Values estimated by a neural network for known or invented materials

ML-r2SCAN+rVV10 shifted to the HSE06 gap run on Cs2BaSnBr6 (P21/c) finished: α_dir(589 nm) = 0.0 per μm
ML-r2SCAN+U run on Al7SiSb7O29 (P21/m) finished: predicted smallest direct gap = 1.61 eV
ML-r2SCAN+rVV10 shifted to the HSE06 gap run on Pb2CdO2Br2 (C2/m) finished: α_dir(589 nm) = 0.0 per μm
ML-r2SCAN run on Ac6Mg23Sb (Fm-3m) finished: Poisson's ratio σ = 0.254
ML-r2SCAN+rVV10 run on V2AlC (0001)/Se (10-10) stack finished: interface dipole (ID) = -0.17 eV
ML-r2SCAN run on Sc6Co5Al7 (P63/mcm) finished: universal anisotropy factor A_U = 0.093
ML-r2SCAN run on PdCu5Ga2 (Pbam) finished: optical absorption per unit volume of a small spherical particle in water between 700 and 1350 nm = 2.96 μm²/μm³
ML-r2SCAN run on Mg2GeO4 (Cmc21), neutral O vacancy, O-rich finished: defect formation energy without geometry optimisation = 5.7 eV
ML-r2SCAN run on YFe2MgN (Cmcm) finished: largest principal plasma frequency = 2.33 eV
ML-HSE06 run on PAlO3 (Cc) finished: n = 1.606
ML-r2SCAN with spin–orbit coupling run on LiTbTh2N4 (Cmcm) (remark: 4f levels left out) finished: r2SCAN+SOC band gap = 0.91 eV
ML-r2SCAN run on Mg10Sc3In4Ga6Rh3 (Pmn21) finished: Im ε_inter at ħω = 0.75 eV = 50.0